These calculated values have been blurred a little, so none is exact

- anatase TiO2, magnesium substituting for titanium next to a hydrogen interstitial: approximate HSE06 (remark: the host may rearrange around Mg_Ti–H_i(+2); the host may rearrange around Mg_Ti–H_i(+1)) transition level above valence band (+2/+1) 0.96 eV
- hexagonal La2O3, Al at a site normally held by La next to substitutional N on the O site: approximate HSE06 +4/+2 charge-state transition energy above the VBM 2.23 eV